ML estimates for possibly hypothetical materials (not simulated directly)

We ran an ML model of a dielectric-dependent hybrid with spin–orbit coupling on the interface of β-Ga1.5In0.5O3 with β-Ga1.75In0.25O3, (010) orientation, at the in-plane lattice constant of β-In0.25Ga1.75O3 (remark: this method failed a lab check) and found that its band offset CBM(β-In0.25Ga1.75O3) − CBM(β-In0.5Ga1.5O3) is 0.22 eV.
When Mg3Mn2ZnO6 [Pna2_1, orthorhombic] is calculated with ML-HSE, the optical permittivity ε_opt is 3.44.